Surrogate-model predictions

When a film of Fe(110) on BaO-ended BaZrO<sub>3</sub>(001) is calculated with estimated r²SCAN+rVV10 (remark: this method failed a lab check: a work of adhesion's change between two substrates), the work of separation (WoS) is 1.16 J m-2.
When Pm-3m TmIn3(110) on I4/mcm Zr2Ni(110) is calculated with estimated r²SCAN+rVV10, the work of interfacial separation is 3.01 J m-2.
When a cubic ZrC(100)/rhombohedral ZnPdF<sub>6</sub>(01-12) junction is calculated with estimated r²SCAN+rVV10 (remark: this method failed a lab check: work of separation), the work of interfacial separation is 2.89 J m-2.
When a rhombohedral PdCoO<sub>2</sub>(0001)/monoclinic BiSe<sub>2</sub>(100) junction is calculated with estimated r²SCAN+rVV10 (remark: this method failed a lab check: work of separation), the work of interfacial separation is 3.08 J m-2.
When I41/amd Mo2N(100) on Fm-3m Al(110) is calculated with estimated r²SCAN+rVV10, the work of interfacial separation is 2.35 J m-2.
We ran estimated r²SCAN+rVV10 on a cubic V<sub>3</sub>Sb(100)/cubic AcH<sub>2</sub>(111) junction and found that its work of interfacial separation is 1.82 J m-2.
When a cubic Cu<sub>3</sub>Au(111)/rhombohedral NaNO<sub>3</sub>(0001) junction is calculated with estimated r²SCAN+rVV10 (remark: this method failed a lab check: work of separation), the work of interfacial separation is 0.39 J m-2.
We ran estimated r²SCAN+rVV10 on a cubic AlAs(111)B/cubic Si(111) junction and found that its work of interfacial separation is 2.13 J m-2.
When a fcc Cu(100)/trigonal CaCd<sub>2</sub>P<sub>2</sub>(10-11) junction is calculated with estimated r²SCAN+rVV10 (remark: this method failed a lab check: work of separation), the work of interfacial separation is 1.51 J m-2.
We ran estimated r²SCAN+rVV10 on a hexagonal Ho(10-10)/monoclinic CoGe(001) junction and found that its work of interfacial separation is 4.13 J m-2.
We ran estimated r²SCAN+rVV10 on a rhombohedral Bi(01-15)/trigonal NiTe<sub>2</sub>(0001) junction and found that its work of interfacial separation is 0.45 J m-2.
We ran estimated r²SCAN+rVV10 on P-6m2 ZrTe(10-10) on P63/mmc PtSb(10-11) and found that its work of interfacial separation is 0.99 J m-2.
We ran estimated r²SCAN+rVV10 on a hexagonal ZrNi<sub>3</sub>(10-11)/orthorhombic Pd<sub>7</sub>Se<sub>4</sub>(110) junction and found that its work of interfacial separation is 3.73 J m-2.
We ran estimated r²SCAN+rVV10 on a hexagonal Tb(0001)/cubic ScS(100) junction and found that its work of interfacial separation is 1.63 J m-2.
We ran estimated r²SCAN+rVV10 on a cubic FeNi<sub>3</sub>(110)/hexagonal Pt<sub>2</sub>Ge(10-11) junction and found that its work of interfacial separation is 3.57 J m-2.
We ran estimated r²SCAN+rVV10 on an α-CdP<sub>2</sub>(010)/triclinic In<sub>4</sub>Sn<sub>3</sub>O<sub>12</sub>(001) junction and found that its work of interfacial separation is 0.94 J m-2.
When Fm-3m NdSe(100) on Fm-3m Cu(110) is calculated with estimated r²SCAN+rVV10, the work of interfacial separation is 1.74 J m-2.
We ran estimated r²SCAN+rVV10 on a cubic TiC(100)/cubic ZnSe<sub>2</sub>(100) junction (remark: this method failed a lab check: work of separation) and found that its work of interfacial separation is 1.17 J m-2.
When a trigonal SiTe<sub>2</sub>(0001)/cubic MgAg(100) junction is calculated with estimated r²SCAN+rVV10, the work of interfacial separation is 1.55 J m-2.
We ran estimated r²SCAN+rVV10 on an orthorhombic V<sub>3</sub>B<sub>4</sub>(001)/C49 ZrSi<sub>2</sub>(021) junction and found that its work of interfacial separation is 4.1 J m-2.
We ran estimated r²SCAN+rVV10 on a tetragonal MoSi<sub>2</sub>(001)/cubic CoSi<sub>2</sub>(110) junction and found that its work of interfacial separation is 3.02 J m-2.
When a cubic V<sub>3</sub>Ge(110)/rock-salt KH(100) junction is calculated with estimated r²SCAN+rVV10 (remark: this method failed a lab check: work of separation), the work of interfacial separation is 1.17 J m-2.
When an orthorhombic TiSi(210)/cubic V<sub>3</sub>Sb(100) junction is calculated with estimated r²SCAN+rVV10, the work of interfacial separation is 3.73 J m-2.
When Fd-3m LuIr2(111) on P63/mmc MoSe2(0001) is calculated with estimated r²SCAN+rVV10 (remark: this method failed a lab check: work of separation), the work of interfacial separation is 1.24 J m-2.